Estimated by a model fitted to DFT

Crystal, Functional, Remark, Interface separation energy [J/m²]
Pm-3m TmAu(110) on P-3m1 CaI2(0001), ML-predicted r2SCAN+rVV10, this method failed a lab check: work of separation, 0.44
Fm-3m Au(111) on R-3m Th3N4(0001), ML-predicted r2SCAN+rVV10, this method failed a lab check: work of separation, 1.38
Mo3Ga (110) [Pm-3n]/Mo3Al2C (110) [P4132], ML-predicted r2SCAN+rVV10, -, 5.09
F-43m SiC(110) on F-43m GaN(100), ML-predicted r2SCAN+rVV10, -, 4.1